# Estimates from a network trained on simulations for real and hypothetical materials

1. a-Ga–Sb–Se–S (13 at.% Ga, 11 at.% Sb, 25 at.% Se and 51 at.% S): ML-DFT-HSE06 (remark: a learned potential made the glass) predicted energy gap excluding band tails 1.83 eV
2. amorphous Al39As32Sc29 oxide: ML-DFT-r2SCAN (remark: a learned potential made the glass) predicted energy gap including band tails 3.82 eV